Estimated by a model fitted to DFT

When Fd-3m ScNi2(100) on Fm-3m Pt(100) is calculated with surrogate r²SCAN+rVV10, the interfacial work of separation is 5.59 J m-2.

We ran surrogate r²SCAN+rVV10 on Pt3Sn(111) on KBr(001) (rock salt structure) (remark: this method failed a lab check: a work of adhesion's change between two substrates) and found that its interfacial work of separation is 0.49 J m-2.

When R-3m RbTmO2(0001)/F-43m CdS(110) is calculated with surrogate r²SCAN+rVV10, the interfacial work of separation is 0.31 J m-2.

We ran surrogate r²SCAN+rVV10 on Pmmn Cu3Sn(100) on Pnma BaH2(100) (remark: this method failed a lab check: work of separation) and found that its interfacial work of separation is 1.25 J m-2.

We ran surrogate r²SCAN+rVV10 on Pm-3m TbMg(100)/P31c Si3N4(10-10) (remark: this method failed a lab check: work of separation) and found that its interfacial work of separation is 3.42 J m-2.

When Pm-3m YAg(110) on Imm2 Cu2SnTe3(010) is calculated with surrogate r²SCAN+rVV10, the interfacial work of separation is 1.68 J m-2.

When P6_3/mmc YCuO2(10-10)/Immm K2PtS2(011) is calculated with surrogate r²SCAN+rVV10, the interfacial work of separation is 0.59 J m-2.

When Fm-3m YP(100) on P-4m2 InGaAs2(001) [zincblende (100)] is calculated with surrogate r²SCAN+rVV10 (remark: this method failed a lab check: work of separation), the interfacial work of separation is 1.19 J m-2.

We ran surrogate r²SCAN+rVV10 on Pm-3m HoHg(110)/P6/mmm TaB2(10-12) and found that its interfacial work of separation is 3.13 J m-2.

When Fm-3m Ir2P(100)/P2_1/c ZnAs2(100) is calculated with surrogate r²SCAN+rVV10 (remark: this method failed a lab check: work of separation), the interfacial work of separation is 2.89 J m-2.

We ran surrogate r²SCAN+rVV10 on Pnnm FeAs2(010) on P63/mmc LaSeF(10-12) and found that its interfacial work of separation is 0.84 J m-2.

When P4/nmm ThOS(001)/P-4m2 AlInP2(100) [zincblende (110)] is calculated with surrogate r²SCAN+rVV10, the interfacial work of separation is 0.85 J m-2.

We ran surrogate r²SCAN+rVV10 on F-43m GaN(111)A on P63/mmc WS2(0001) and found that its interfacial work of separation is 0.59 J m-2.

When P6_3/mmc Ru(0001)/P6_3/mmc Tc(0001) is calculated with surrogate r²SCAN+rVV10, the interfacial work of separation is 6.23 J m-2.

When I4/mmm In(110)/Pmc2_1 InGaN2(110) [wurtzite (10-10)] is calculated with surrogate r²SCAN+rVV10 (remark: this method failed a lab check: work of separation), the interfacial work of separation is 1.47 J m-2.

We ran surrogate r²SCAN+rVV10 on Pnma Ru2Si(010)/I-42m NiSi3P4(102) (remark: this method failed a lab check: work of separation) and found that its interfacial work of separation is 2.99 J m-2.

We ran surrogate r²SCAN+rVV10 on I4/m Ti5Se4(110)/Cmcm VB(111) and found that its interfacial work of separation is 2.14 J m-2.

We ran surrogate r²SCAN+rVV10 on Pmmn TaNi3(010)/Pbcn W2C(010) and found that its interfacial work of separation is 5.27 J m-2.

When P2_1/c Pt5Se4(001)/Pm-3m YMg(110) is calculated with surrogate r²SCAN+rVV10, the interfacial work of separation is 2.95 J m-2.

We ran surrogate r²SCAN+rVV10 on Im-3m Fe(110)/C2/m MnPS3(001) (remark: this method failed a lab check: work of separation) and found that its interfacial work of separation is 1.74 J m-2.

We ran surrogate r²SCAN+rVV10 on Fm-3m KI(100)/Fm-3m CaO(100) and found that its interfacial work of separation is 0.28 J m-2.

We ran surrogate r²SCAN+rVV10 on Pbam Y4C5(110)/Pnma IrGe(001) and found that its interfacial work of separation is 2.17 J m-2.

When P-6m2 WC(10-10)/P-42_1m BaS3(100) is calculated with surrogate r²SCAN+rVV10 (remark: this method failed a lab check: work of separation), the interfacial work of separation is 1.19 J m-2.

When P6/mmm ThNi2(10-11)/P-42_1c Pd4S(001) is calculated with surrogate r²SCAN+rVV10, the interfacial work of separation is 3.83 J m-2.